crystal  method  remark  Schottky barrier height for electrons [eV]
Sc3FeC4 on AlN(10-10)  ML-r2SCAN with HSE06 band edges  this method failed a lab check  2.58
Nb3Pb on 4H-SiC(000-1)  ML-r2SCAN with HSE06 band edges  this method failed a lab check  1.75